Estimates, from a fitted model

ML-estimated c-axis lattice constant [angstroms]:
hexagonal La0.7Eu0.3Cu2 (P6/mmm) is 5.94
SmSn2Hg2 (P42/mnm) is 7.34
tetragonal BaCu2Ag2O4 (P4/nbm) is 7.75
SmGdGa4 (P-6m2) is 5.42
SrZnAu (P63/mmc) is 6.61
rhombohedral LiBi(SbSe3)2 (R-3) is 20.41
BaPtAl3 (I4mm) is 10.64
Na3TlF6 (I4/mmm) is 11.47
tetragonal GdBaWO (P4/nmm) is 10.43
Sr2In2O3 (P63/mmc) is 20.05
tetragonal GdIn2ClO4 (P4/mmm) is 9.29
CrSb0.04Te0.96 (P63/mmc) is 7.42
tetragonal Ba3.92Sr0.08Tl2Cu2HgO10 (I4/mmm) is 22.92
LaNaBa2Ti4O12 (I4/mcm) is 13.44
tetragonal NdSiPd3 (P4mm) is 6.99
tetragonal Zr0.56Fe0.44O1.9009 (P42/nmc) is 7.87